Estimated by a model fitted to DFT

{"formula": "4H-SiC", "case": "F on C's site next to Fe on C's site", "xc": "surrogate HSE06", "remark": "shallow levels aren't counted", "(0/-1) level measured from the valence band maximum [eV]": 2.51}
{"formula": "ZrO2", "case": "mobile interstitial B [-1], monoclinic", "xc": "surrogate HSE06", "kinetic barrier to long-range diffusion [eV]": 1.65}
{"formula": "ZnO", "sg": "P63mc", "case": "interstitial Co carrying total charge +1, wurtzite", "xc": "ML-HSE06", "migration barrier [eV]": 0.8}
{"formula": "wurtzite GaN", "case": "single Nb atom replacing Ga with a single F atom replacing N as its nearest neighbour", "xc": "estimated HSE06", "remark": "shallow levels aren't counted", "ε(+3/+2) referenced to the valence band edge [eV]": 1.29}
{"formula": "fluorite CeO2", "case": "Sc substituting for Ce directly beside one Sc atom in place of a host Ce atom", "xc": "ML-predicted HSE06", "binding energy for Sc_Ce(-1) + Sc_Ce(+1) → Sc_Ce–Sc_Ce(0) [eV]": 0.94}
{"formula": "diamond-cubic Ge", "case": "complex of Al in place of one Ge atom and Te replacing a Ge atom", "xc": "ML-predicted HSE06", "binding energy of the neutral pair [eV]": 1.59}
{"formula": "tetragonal SrTiO3", "case": "mobile interstitial Mo with charge +2", "xc": "ML-predicted r2SCAN", "long-range migration barrier [eV]": 1.64}
{"formula": "bulk hexagonal BN", "case": "Pt_int, q = +2", "xc": "ML-predicted HSE06", "rate-limiting migration barrier [eV]": 0.61}
{"formula": "monoclinic HfO2", "case": "nearest-neighbor pair of interstitial H and interstitial Fe", "xc": "estimated HSE06", "neutral binding energy [eV]": 1.86}
{"formula": "theta-Al2O3", "case": "nearest-neighbor pair of the aluminum vacancy and a zinc atom occupying an aluminum site", "xc": "ML-predicted HSE06", "binding energy when E_F lies at the conduction band's bottom [eV]": -1.31}
{"formula": "α-quartz SiO2", "sg": "P3221", "case": "interstitial H next to interstitial vanadium (V, which isn't a vacancy)", "xc": "ML-DFT-HSE06", "remark": "shallow levels aren't counted", "transition level below conduction band (+1/0) [eV]": 2.91}
{"formula": "Hf0.5Zr0.5O2 in hafnia's polar orthorhombic form, with Hf and Zr in alternate (001) planes", "case": "Fe_Zr-V_Hf pair", "xc": "surrogate HSE06", "binding energy associated with Fe_Zr(-1) + v_Hf(0) → Fe_Zr–v_Hf(-1) [eV]": 0.45}
{"formula": "anatase TiO2", "case": "complex of Al in place of one Ti atom and substitutional Si on the O sublattice", "xc": "ML-estimated HSE06", "remark": "shallow levels aren't counted", "transition level below conduction band (-2/-3) [eV]": 0.21}
{"formula": "C", "sg": "Fd-3m", "case": "single O atom replacing C immediately neighbouring the Na_i defect", "xc": "surrogate HSE06", "remark": "shallow levels aren't counted", "ε(+2/+1) above the valence band maximum [eV]": 0.49}
{"formula": "hexagonal La2O3", "case": "Ge_La-Te_O complex", "xc": "surrogate HSE06", "binding energy (positive if they attract) (between neutral defects) [eV]": 1.37}
{"formula": "zinc-blende AlAs", "case": "mobile interstitial Ta carrying total charge +3", "xc": "estimated r2SCAN", "migration barrier [eV]": 1.76}
{"formula": "rhombohedral LaAlO3", "case": "Si on the Al sublattice paired with W on the La sublattice at nearest-neighbour distance", "xc": "estimated HSE06", "binding energy of the pair in charge state -1 [eV]": 0.41}
{"formula": "β-Si3N4", "case": "1NN complex of Hf occupying one Si site with interstitial Cr", "xc": "ML-estimated HSE06", "remark": "shallow levels aren't counted", "+1/0 level, VBM-referenced [eV]": 3.23}
{"formula": "hafnon, HfSiO4", "case": "nearest-neighbor pair of an Y atom occupying a Hf site and substitutional Mg on the Si sublattice", "xc": "ML-HSE06", "remark": "shallow levels aren't counted", "energy of the -2/-3 transition above the valence band top [eV]": 2.11}
{"formula": "Al", "sg": "Fm-3m", "case": "Ni migration by the vacancy mechanism, fcc, on Al's site, paired with a vacancy of Al", "xc": "ML-r2SCAN", "kinetic barrier to long-range diffusion [eV]": 0.98}
{"formula": "wurtzite BeO", "case": "Sc on Be's site next to Y on Be's site", "xc": "ML-HSE06", "binding energy (positive if they attract) (between neutral defects) [eV]": 2.55}
{"formula": "zircon-type ZrSiO4", "case": "Ba replacing a Zr atom next to a Fe atom occupying a Zr site", "xc": "ML-HSE06", "pair binding energy (Ba_Zr(-2) + Fe_Zr(-2) → Ba_Zr–Fe_Zr(-4)) [eV]": -1.03}
{"formula": "silicon", "case": "Co_i-F_i complex", "xc": "surrogate HSE06", "binding energy (positive if they attract) (Co_i(+1) + F_i(-1) → Co_i–F_i(0)) [eV]": 0.95}
{"formula": "crystalline InGaZnO4, with Ga and Zn ordered in rows", "case": "As substituting for O next to Zr occupying one In site", "xc": "surrogate HSE06", "fixed-charge binding energy (q = +4) [eV]": -0.85}